In place of calculations or measurements, all entries below give a machine-learned model's estimate of what the named method would yield. Some random noise has been added.

For the binding energy (positive if they attract) (between neutral defects) of P on Ge's site next to interstitial Mo in diamond-cubic Ge (Fd-3m), ML-HSE06 hybrid DFT yields 0.3 eV.
The short answer is that the ML-r2SCAN meta-GGA segregation energy per atom (most stable interface position minus a position inside the semiconductor) for interstitial Hf at the CoSi/Ge(111) interface (remark: an idealized interface) is -2.63 eV.
When the Ru_i defect at the buried interface of La5Si3-covered Si(001) (remark: an idealized interface) is treated with ML-r2SCAN meta-GGA, the segregation energy per atom (most stable interface position minus a position inside the semiconductor) is -2.06 eV.
Result for the interface between Cd(0001) and ZrC(001) containing F impurities at 1.3e15 cm⁻² (remark: this method has passed no lab check, and failed one on pairs that react), ML-r2SCAN+rVV10 level, relaxed adhesion energy (work per area to split the interface, minimized over which surface keeps the impurity): 1.3 J m⁻².
[ML-HSE06 hybrid DFT] The binding energy (positive if they attract) (between neutral defects) for a selenium vacancy defect complexed with zirconium substituting for tungsten in 2H-tungsten diselenide is 0.5 eV.
